# Values estimated by a neural network for known or invented materials (not simulated directly)

potassium cadmium telluride (K2Cd3Te4) in P1 | ML-DFT-r2SCAN | electronic part of the relative permittivity (ε_el) 5.86
amorphous SiO2/HfO2 with a mixed-oxide dipole layer (75% Rb, 25% Mo) | ML-DFT-r2SCAN (remark: a learned potential made the glass; this method failed a lab check; the HfO2 is largely crystalline) | threshold-voltage change (ΔV_TH) -1.651 V
film of ScIn3 on AlGaSb2(110) | ML-r2SCAN with HSE06 band edges (remark: this method failed a lab check) | barrier height Φ_Bn 0.33 eV
ordered CaGeAs1.5P0.5 in C2 | ML-DFT-r2SCAN (remark: without LO-TO splitting) | highest Γ-point phonon frequency 356 cm^-1
film of Zr5Si3 on BAs(110) | ML-DFT-r2SCAN | interfacial energy per unit area (γ_int) 0.56 J/m2
B3CuO6 in P-1, (011) face | ML-r2SCAN+U | E_vac − E_VBM 8.28 eV
Be2InAsTe2 in Cmc2_1 | ML-r2SCAN+rVV10 | estimated energy band gap 1.74 eV
amorphous (HfO2)0.564(SiO2)0.236(ZnO)0.174(Sc2O3)0.026 | ML-DFT-r2SCAN (remark: a learned potential made the glass) | ε(0) 14.0